formula & symmetry & functional & remark & estimated minimum direct band gap [eV] \\
\hline
Ti2ZnP2S5O5 & P-3 & ML-HSE06 & - & 2.05 \\
YZnMnO5 & P21/c & ML-r2SCAN+U & - & 0.89 \\
WO₃(N₂O₄) & P2₁, monoclinic & ML-HSE06 & - & 3.39 \\
strontium silver sulfide (SrAg₂S₂) & I4₁/amd, tetragonal & ML-HSE06 & - & 3.07 \\
LuHfO₃Cl & Pnma, orthorhombic & ML-HSE06 & - & 6.25 \\
CsGd₄IO₁₀ & P6̄, hexagonal & ML-r²SCAN & - & 2.64 \\
RbAcSiS₄ & P2₁/m, monoclinic & ML-HSE06 & - & 4.01 \\
Sc₂Cd₃BiRuO₉ & C2/c, monoclinic & ML-HSE06 & - & 1.92 \\
zinc cobalt oxide (ZnCo₂O₃) & Imm2, orthorhombic & ML-r2SCAN+U & - & 1.30 \\
gold iridium fluoride (AuIrF₆) & C2/c, monoclinic & ML-r²SCAN & - & 0.28 \\
FrB₅O₈ & P2₁/c, monoclinic & ML-r²SCAN & - & 6.35 \\
strontium bismuth sulfide (SrBi₂S₄) & Pnma, orthorhombic & ML-r2SCAN+rVV10 & - & 1.78 \\
Zn₂C₃N₆H₆Br₂ & Cc, monoclinic & ML-HSE06 & - & 5.61 \\
K2ScSbS4 & Cc & ML-HSE06 & - & 2.54 \\
Ba₁₂Be₁₄Si₅N₂₄ & P2₁, monoclinic & ML-r²SCAN & - & 2.29 \\
Sm₂Zn₃Fe₅N₃O₁₈ & P3m1, trigonal & ML-r2SCAN+U & 4f levels left out & 1.07 \\
strontium neptunium chloride (Sr₂NpCl₈) & C2/m, monoclinic & ML-r²SCAN & - & 1.56 \\
magnesium zirconium oxide (MgZr₂O₅) & Cmcm, orthorhombic & ML-HSE06 & - & 6.19 \\
Ba₂GeS₄ & Pnma, orthorhombic & ML-HSE06 & - & 3.44 \\
scandium gallium telluride (ScGaTe₃) & Ama2, orthorhombic & ML-r2SCAN+rVV10 & - & 0.68 \\
strontium cobalt fluoride (Sr₂CoF₆) & P2₁/c, monoclinic & ML-HSE06 & - & 5.13 \\
magnesium lead iron bromide (Mg₅Pb₂FeBr₁₆) & Cm, monoclinic & ML-HSEsol & - & 3.28 \\
USe₂Cl₂ & P1̄, triclinic & ML-r2SCAN+rVV10 & - & 0.77 \\
Ge₁₁H₁₇BrO₂ & P1̄, triclinic & ML-HSE06 & - & 3.29 \\